A fitted model's guesses for possibly hypothetical materials (not calculations):

TmMg₁₂Sc₂AgAu₂ (Fmm2) was studied in ML-r2SCAN, where its elastic shear modulus equals 26.3 GPa.
largely disordered ScTa on amorphous Al2O3 with 4.5 O/nm² between them was studied in ML-r2SCAN (remark: a learned potential made the glass; this method failed a lab check), where its effective workfunction Φ_eff equals 3.41 eV.
A (1 0 1̄)-oriented surface of strontium indate (P2₁) was studied in ML-RPBE, where its O adsorption energy (RPBE) equals 2.59 eV.
(MgO)₀.₈₃₂(ZrO₂)₀.₁₁₆(Sc₂O₃)₀.₀₅₃ glass was studied in ML-r2SCAN with HSE06's shift (remark: a learned potential made the glass; this method failed a lab check), where its estimated E_g (Tauc) equals 4.99 eV.
Pm-3m FeNi3(100) on Ia-3 Lu2O3(110) was studied in ML-r2SCAN+rVV10 with HSE06 band edges (remark: this method failed a lab check), where its n-SBH equals 2.02 eV.
MgCu₃P₂ (P6̄) was studied in ML-r2SCAN, where its estimated band gap E_g equals 0.00 eV.
Within ML-r2SCAN+rVV10, (SiO₂)₀.₅₅(ZrO₂)₀.₄₅ glass (remark: a learned potential made the glass) is found to have a modulus of elasticity of 83 GPa.
Within ML-r2SCAN+rVV10, a (325̄0)-oriented surface of FrW₃Te₃ (P6₃/m) is found to have a vacuum work function of 3.33 eV.
Within ML-DD-RSH-CAM, N on O's site in BaLa2PdO5 (P4/mbm) (remark: further charges may be stable) is found to have a (0/1−) acceptor level above the valence band of 2.48 eV.
Within ML-HSE06, Na₃PoS₄ (I4/mmm) is found to have an estimated band gap E_g of 0.00 eV.
Fe₄Mn₅Te₃O₁₈ (C2/c) was studied in ML-r2SCAN+U, where its estimated band gap E_g equals 1.05 eV.
Co3Ag5 (P4/mmm) was studied in ML-r2SCAN, where its elastic shear modulus equals 40.5 GPa.
Within ML-r2SCAN+rVV10, monolayer SnSe2 on Ir(110) is found to have a W_ad (unrelaxed) of 4.90 J/m².
Ga₁₃As₂₄Se₄₄S₁₉ glass was studied in ML-r2SCAN+rVV10 (remark: a learned potential made the glass), where its energy of formation equals -0.21 eV/atom.
Within ML-r2SCAN+rVV10, I41/amd Sn(110) on P-3m1 TiSe2(0001) (remark: this method failed a lab check) is found to have an interfacial work of separation of 0.51 J/m².
A Te_Pb center in Pb₄GeTe₅ (R3̄m) was studied in ML-r2SCAN+rVV10 with HSE06 band edges (remark: further charges may be stable), where its (0/1−) acceptor level above the valence band equals 0.62 eV.
Within ML-HSE06 + spin-orbit coupling, the GaAs/Si interface, strained to Si (001) (remark: this method failed a lab check) is found to have a valence band offset of GaAs with respect to Si of 0.53 eV.
Within ML-r2SCAN+rVV10, the (0001) surface of P2O3 (P-3m1) (from the bulk band edges) is found to have an ionisation energy of 6.28 eV.
Na₆LaHfTaRe₂O₁₆ (P312) was studied in ML-r2SCAN, where its low-frequency dielectric constant equals 24.4.
Si in dilute solid solution in fcc rhodium was studied in ML-r2SCAN, where its solution energy referenced to the solute's elemental chemical potential equals -1.57 eV.
Pt₃Sn(111)/ML MoTe₂ was studied in ML-r2SCAN+rVV10 with HSE06 band edges (remark: this method failed a lab check), where its n-SBH equals 0.67 eV.
YPtSn₃ (P2₁/m) was studied in ML-r2SCAN, where its ΔH_f equals -0.61 eV/atom.
(ZnO)₀.₇₀₃(Bi₂O₃)₀.₀₉₉(HfO₂)₀.₁₉₈ glass was studied in ML-r2SCAN (remark: a learned potential made the glass), where its static relative permittivity ε_r equals 17.9.
A (213̄0)-oriented surface of ScIrGe (P6̄2m) was studied in ML-r2SCAN, where its vacuum work function equals 3.99 eV.
Na₃FePo₃ (P2₁/c) was studied in ML-r2SCAN, where its elastic shear modulus equals 7.2 GPa.
Within ML-r2SCAN+rVV10 with HSE06 band edges, a Fm3̄m BaTe(100)/P4/nmm LaSF(001) heterostructure is found to have a valence band offset of BaTe with respect to LaSF of 1.63 eV.
amorphous Y57Sr30As13 oxide was studied in an ML model of a learned potential, where its ρ equals 4.60 g cm⁻³.
Within ML-r2SCAN+rVV10 with HSE06 band edges, a Pmc2₁ ScAlN₂(110) [wurtzite (10-10)]/Fm3̄m NaI(110) heterostructure, coincidence cell 3 is found to have a valence band offset of ScAlN₂ with respect to NaI of 0.69 eV.
Within ML-r2SCAN+U, Ba2Pu3Cr3Pb4O18 (P-6m2) is found to have a ΔH_f of -2.51 eV/atom.
Within ML-r2SCAN, La6RuRh (R-3m) is found to have a resistivity ρ at 300 K of 85 μΩ-cm.
Within ML-r2SCAN, Ag₂Ga₂TiS₆ (Fdd2) is found to have a high-frequency dielectric constant of 6.78.
the Ge/Si₀.₂₈₁₂₅Ge₀.₅₉₃₇₅Sn₀.₁₂₅ interface, strained to Ge (110) was studied in ML-HSE06 + spin-orbit coupling (remark: this method failed a lab check), where its valence band offset of Ge with respect to Si₀.₂₈₁₂₅Ge₀.₅₉₃₇₅Sn₀.₁₂₅ equals 0.01 eV.